ML estimates

When LaTa5Ag4 [P4/mmm] is calculated with ML-r2SCAN meta-GGA, the plasma frequency is 4.3 eV.

We ran ML-HSE06 hybrid DFT on ZnPdF<sub>6</sub> (01-12) [R-3, no. 148] (from the bulk band edges) and found that its ionization potential is 11.0 eV.

When Ba<sub>3</sub>BiRuCdO<sub>9</sub> [P2<sub>1</sub>/m, no. 11] is calculated with ML-r2SCAN meta-GGA, the hole mass is 7 m_e.

When an amorphous SiO<sub>2</sub>–HfO<sub>2</sub> dielectric stack whose tantalum oxide interlayer contains 3.6×10¹⁴ cations per square centimetre is calculated with ML-r2SCAN meta-GGA (remark: a learned potential made the glass; this method failed a lab check; the HfO2 is largely crystalline), the threshold shift is -0.22 V.

When Li<sub>5</sub>Dy<sub>3</sub>BeGeSe<sub>10</sub> [P-1, no. 2] is calculated with ML-r2SCAN meta-GGA, the static dielectric constant is 17.

We ran ML-r2SCAN+rVV10 on K2YInBr6 [R3] and found that its mean electron effective mass is 2.0 electron masses.

When K4W2O6S2·3H2O [C2/c] is calculated with ML-r2SCAN meta-GGA, the mean electron effective mass is 6 electron masses.

We ran ML-r2SCAN with HSE06 band edges on a F-for-Se substitution in Al<sub>2</sub>Se<sub>3</sub> [Cc, no. 9] (under the most favorable growth conditions for the defect) (remark: further charges may be stable) and found that its formation energy with Fermi level in mid gap is 1.2 eV.

When Si<sub>0.1</sub>As<sub>0.11</sub>Se<sub>0.49</sub>S<sub>0.3</sub> glass is calculated with ML-HSE06 hybrid DFT (remark: a learned potential made the glass), the predicted gap without tail states is 2.6 eV.

We ran ML-r2SCAN+rVV10 on In<sub>0.74</sub>Sn<sub>0.11</sub>Zn<sub>0.09</sub>Ga<sub>0.06</sub>O<sub>1.51</sub> glass (remark: a learned potential made the glass) and found that its Young's modulus is 110 GPa.

When a Zn<sub>x</sub>Cd<sub>1−x</sub>Se (x = 0.375)/In<sub>0.125</sub>Al<sub>0.625</sub>Ga<sub>0.25</sub>As<sub>0.5</sub>Sb<sub>0.5</sub> heterostructure on a (001) InP substrate is calculated with ML-HSE06+SOC (remark: this method failed a lab check), the electron barrier from the first layer into the second is 1.0 eV.

When Mg on Sc's site in ScVO4 [I41/amd] is calculated with an ML model of the study of a defect (r2SCAN, against HSE06's band edges) (remark: further charges may be stable), the defect's formation energy in mid-gap, under the growth that favours it is 1.1 eV.

We ran ML-r2SCAN+rVV10 with HSE06 band edges on L12 CuAu<sub>3</sub>(100) deposited on rhombohedral RbSmSe<sub>2</sub>(10-14), coincidence cell 2 (remark: this method failed a lab check; 4f levels left out) and found that its electron barrier is 0.8 eV.

We ran ML-DD-r2SCANH with spin-orbit coupling on Y<sub>2</sub>ZrO<sub>5</sub> [Cmcm, no. 63] and found that its predicted band gap is 7.1 eV.

When glassy Mg<sub>0.37</sub>Al<sub>0.28</sub>Zr<sub>0.13</sub>C<sub>0.22</sub> (2.463 g/cc) is calculated with ML-r2SCAN meta-GGA (remark: a learned potential made the glass), the static dielectric constant is 15.

We ran ML-r2SCAN+rVV10 with HSE06 band edges on Ba on Ca's site in Ba3Ca3Sb2N2 [P63/mmc] (in the growth that favours it most) (remark: further charges may be stable) and found that its formation energy with Fermi level in mid gap is 0.4 eV.